Machine-learning estimates, not calculations

At the ML-r2SCAN+rVV10 level, tetragonal In(101) on orthorhombic Ag2SO4(001) (remark: this method failed a lab check: work of separation) shows a W_sep of 0.88 J m-2.
At the ML-r2SCAN+rVV10 level, Fm-3m Ag(100) on P4/mbm Ta3B2(100) shows a W_sep of 2.73 J m-2.
At the ML-r2SCAN+rVV10 level, hexagonal TiB2(10-11) on monoclinic Ni3Sn4(100) shows a W_sep of 3.28 J m-2.
At the ML-r2SCAN+rVV10 level, orthorhombic ScGe(001) on orthorhombic Sr2Si(001) (remark: this method failed a lab check: work of separation) shows a W_sep of 1.19 J m-2.